Machine-learning estimates, not calculations

When a cubic Na(110)/trigonal TiSe<sub>2</sub>(0001) stack is calculated with ML-estimated r2SCAN+rVV10, the work of separation is 1.19 J/m^2.
When P-3m1 CaMg2Bi2(0001) on P212121 ZnO2H2(010) is calculated with ML-estimated r2SCAN+rVV10, the work of separation is 1.53 J/m^2.